Surrogate-model predictions

* cubic BN(110) covered by hexagonal AlB2(0001): ML-predicted r²SCAN+rVV10 (remark: this method failed a lab check: work of separation) work of separation 1.51 J/m²
* trigonal Ta2N(0001) covered by tetragonal NbTe4(111): ML-predicted r²SCAN+rVV10 work of separation 3 J/m²